Estimates, from a fitted model

Columns: ML-estimated volume per atom [Å³]; ML-estimated melting point T_m [K]; ML-estimated Debye temperature [kelvin]; ML-estimated enthalpy of formation from the elements [eV/atom]; ML-estimated shear modulus [gigapascals]
Na2B12P8I12O17: 23, 750, 190, -1.45, 9.4
Be0.97Cd0.03 (Im-3m): 8.7, 1668, 1100, -0.01, 122
MnBPH5O5 (P43212): 9.0, 710, 470, -1.54, 26.9
Ti2Cu2S5Br2: 21, 950, 240, -1.06, 18.5
Na3CuO2: 15.1, 1058, 370, -1.35, 23.3
KFeAs2O7: 14.1, 1191, 380, -1.67, 31.1
C3H6P4I6: 23, 467, 140, 0.02, 5.8
C4H3NSBr2: 15.2, 466, 190, 0.02, 5.2
V12Se5: 14.6, 1816, 410, -0.54, 68
Li3NbF8: 10.7, 817, 430, -3.27, 29.8
La2SnS5: 22, 1710, 300, -1.76, 34.6
HoCu2Mo3O12: 14.0, 1416, 350, -2.03, 31.9
Dy2FeCoS6: 18.8, 1436, 300, -1.43, 37.3
MgPt3O4: 11.4, 1787, 370, -1.09, 76
K5P3Ge: 30, 1011, 230, -0.53, 10.2
Sc4Sb6Ir7: 18.4, 1938, 270, -0.81, 66
Eu4V2WO5F8: 13.8, 1619, 320, -3.36, 43.6
NiSb0.95Bi0.05S (P213): 17.4, 1172, 310, -0.38, 50
Tl3Sc (Pm-3m): 24, 1041, 130, -0.23, 14.2
Li3Ce2B3O9: 10.8, 1563, 500, -3.05, 50
Ti2RuPdGe2 (I-42d): 15.3, 1586, 340, -0.69, 70
Rb2FeV2H2O6 (Pnma): 13.9, 1209, 330, -1.98, 26.1
YZn4Cu3O12 (Im-3): 10.2, 1304, 510, -1.39, 74
CaMg4: 27, 890, 370, -0.08, 20.3
Zn3Cl5 (C2/m): 25, 589, 180, -1.39, 8.7
Sr3N: 37, 1038, 160, -0.51, 6.9
BaY0.95Er0.05CuTe3: 31, 1471, 190, -1.42, 20.5
BaC9H12Br2O4: 11.7, 487, 240, -0.53, 6.7
Cs3Cr2P3S12 (P21/c): 27, 1025, 200, -0.90, 10.3
InO: 17.5, 1596, 270, -1.59, 28.6
Ba0.3Sr1.7SnO4: 14.9, 2183, 440, -2.76, 64
CsFeLi6Br3O3: 17.9, 1013, 270, -1.91, 16.8